A fitted model's guesses for known or invented materials (not first-principles results)

formula; space group; system; method; remark; result
double perovskite La2MgZrO6; -; -; ML-r2SCAN meta-GGA; -; electronic dielectric constant 4.40
RbHS2O7; C2/m; -; ML-r2SCAN meta-GGA; -; clamped-ion permittivity ε∞ computed with the r2SCAN functional 2.20
TaNi3; P6_3/mmc; -; ML-HSE06 hybrid DFT; -; estimated band gap 0.00 eV
PuNi5; P6/mmm; -; ML-r2SCAN meta-GGA; -; enthalpy of formation -0.22 eV per atom
YTi4InP2C2; Cm; -; ML-r2SCAN+rVV10; -; enthalpy of formation -1.05 eV per atom
junction between CdTe and Cd0.375Mg0.625S0.375Te0.625 (substrate: CdTe(001)); -; -; ML-HSE06 + SOC; this method failed a lab check; ΔEv (CdTe relative to Cd0.375Mg0.625S0.375Te0.625) 0.40 eV
Ca5Au2Al; I4/mcm; -; ML-r2SCAN meta-GGA; -; B0 37.2 GPa
Ge6O11(OH)2; C2/m; at 300 K; ML-r2SCAN meta-GGA; -; monoisotopic lattice thermal conductivity 8.4 W/m-K
Ni-B-Ti glass (31 at.% B and 27 at.% Ti, balance Ni); -; -; ML-r2SCAN meta-GGA; "a learned potential made the glass; the modulus is about 15% above a fully relaxed glass's"; E 180 GPa
Nb3TlInNi3F24; P2_1/m; -; ML-r2SCAN meta-GGA; -; static dielectric constant ε0 8.5
Rb2SrBr2Cl6; P212121; -; ML-r2SCAN meta-GGA; -; clamped-ion permittivity ε∞ computed with the r2SCAN functional 3.07
LaGd3S6; P21/m; (011) surface; an ML model of the study of adsorption in HSE06+D4 (starting from r2SCAN's structures); -; ΔE_ads(CO) at the HSE06-D4 level -0.52 eV
CuAlGeS4; I-4; pair of Cu_Ge and Ge_Cu antisite defects, charge: 0; ML-r2SCAN meta-GGA; -; ΔE for site exchange of a nearby atom pair 2.27 eV
film of TaNi3(001) on HfSiO4(110), coincidence cell 2; -; -; ML-r2SCAN+rVV10; this method failed a lab check; ideal work of separation 1.45 J m-2
RuV63N64(111); Fm-3m; -; ML-r2SCAN meta-GGA; -; WF 4.77 eV
YF3(010) covered by Ru(0001); -; -; ML-r2SCAN+rVV10 with HSE06 band edges; -; Schottky barrier Φn 3.81 eV
Bi2FeTiO6; P21/c; (100) surface, from the bulk band edges; ML-r2SCAN+U; -; E_vac − E_VBM 4.46 eV
Sr2Bi2O5; Pnma; -; ML-r2SCAN+rVV10; -; conduction-band effective mass 0.86 m₀
Rb2BiCuCl6(211); Fm-3m; -; ML-r2SCAN+rVV10; -; surface formation energy 0.28 J m-2
monolayer TiS3 on MoSi2(110); -; -; ML-r2SCAN+rVV10; -; ideal work of separation (unrelaxed) 1.65 J m-2
Fe4CoAlSi4; P4mm; -; ML-r2SCAN meta-GGA; -; B0 247 GPa
Ca2BiSbBr2Cl2; P2_1; -; ML-HSE06 hybrid DFT; -; estimated band gap 1.52 eV
junction between SrSnO3 and KTaO3 (substrate: NdGaO3(001)); -; -; an ML model of a dielectric-dependent hybrid + SOC; this method failed a lab check; ΔEc (KTaO3 relative to SrSnO3) -0.60 eV
In0.5Ga0.5As/In0.3125Ga0.6875As0.125Sb0.875 on GaAs(001); -; -; ML-HSE06 + SOC; this method failed a lab check; ΔEc (In0.3125Ga0.6875As0.125Sb0.875 relative to In0.5Ga0.5As) 0.33 eV